{"formula": "monoclinic lanthanum niobium oxide (LaNbO4)", "sg": "C2/c, no. 15", "case": "point defect N_O", "xc": "ML-r2SCAN with HSE06 band edges", "remark": "further charges may be stable", "(0/-) thermodynamic transition level above the valence band edge [eV]": 1.89}